Machine-learning estimates, not calculations

Pm-3m FeCo (110) on a P21/m TaSe3 (001) substrate by ML-estimated r2SCAN+rVV10 -> work of separation 2.04 J/m²
P-6m2 NbN (10-11) on a R-3m RbLaSe2 (0001) substrate by ML-estimated r2SCAN+rVV10 (remark: this method failed a lab check: work of separation) -> work of separation 0.29 J/m²
Pm-3m ThRh3 (111) on a Fd-3m Ge (110) substrate by ML-estimated r2SCAN+rVV10 (remark: this method failed a lab check: work of separation) -> work of separation 3.15 J/m²
Ru (0001) on ZrSi (210) by ML-estimated r2SCAN+rVV10 (remark: this method has passed no lab check, and failed one on pairs that react) -> work of separation 4.05 J/m²
Pmn21 TaIrTe4 (001) on a Fm-3m NaBr (110) substrate by ML-estimated r2SCAN+rVV10 (remark: this method failed a lab check: work of separation) -> work of separation 0.21 J/m²
Pm-3m TiRu (100) on a P6/mmm CoSn (10-10) substrate by ML-estimated r2SCAN+rVV10 -> work of separation 3.82 J/m²
P63/mmc Ti3SiC2 (0001) on an Im-3m K (100) substrate by ML-estimated r2SCAN+rVV10 -> work of separation 1.35 J/m²
Fm-3m InTe (111) on a Pa-3 PdAs2 (111) substrate by ML-estimated r2SCAN+rVV10 -> work of separation 1.45 J/m²
P-421m AgYTe2 (001) on a Pnma LaBO3 (101) substrate by ML-estimated r2SCAN+rVV10 -> work of separation 0.98 J/m²
Fm-3m Pt(100) on R-3m Ba3V2O8(01-12) by ML-estimated r2SCAN+rVV10 (remark: this method failed a lab check: work of separation) -> work of separation 0.81 J/m²
Cu (001) on Ni2B (112) by ML-estimated r2SCAN+rVV10 (remark: this method has passed no lab check, and failed one on pairs that react) -> work of separation 3.72 J/m²
P-31m Ta2N (10-10) on a Fm-3m SrO (100) substrate by ML-estimated r2SCAN+rVV10 (remark: this method failed a lab check: work of separation) -> work of separation 2.79 J/m²
Pm-3n Mo3Si (111) on a P-3m1 CaMg2Sb2 (0001) substrate by ML-estimated r2SCAN+rVV10 (remark: this method failed a lab check: work of separation) -> work of separation 2.05 J/m²
P42/mnm IrO2(101) on Pmmn TaNi3(010) by ML-estimated r2SCAN+rVV10 -> work of separation 4.55 J/m²
Cmc21 Si2N2O (100) on a P-3m1 MgO2H2 (0001) substrate by ML-estimated r2SCAN+rVV10 -> work of separation 0.91 J/m²
Cmcm HfSi2 (010) on a P4/mbm Hf3Si2 (100) substrate by ML-estimated r2SCAN+rVV10 -> work of separation 3.9 J/m²